amorphous SiO2/HfO2 interface modified by an oxide layer of 75 at.% Ac and 25 at.% Lu on a cation basis; ML-r2SCAN meta-GGA (remark: a learned potential made the glass; this method failed a lab check; the HfO2 is largely crystalline); threshold voltage shift ΔVth -0.51 V